Crystal; Symmetry; Theory; Remark; Result
In0.5625Ga0.4375As/In0.5Al0.5As0.9375Sb0.0625 interface on a (001) In0.5Al0.5As substrate; -; ML-HSE06 with spin–orbit coupling; this method failed a lab check; electron barrier from the first layer into the second 0.51 eV
As3 O9 Ti2(100) surface; Amm2; ML-RPBE; -; adsorption energy of OH by RPBE 1.31 eV